Estimated by a model fitted to DFT

zinc-blende ZnSe (space group F-43m), Al occupying one Zn site directly beside interstitial Fe by estimated HSE06 → neutral-state association energy 0.12 eV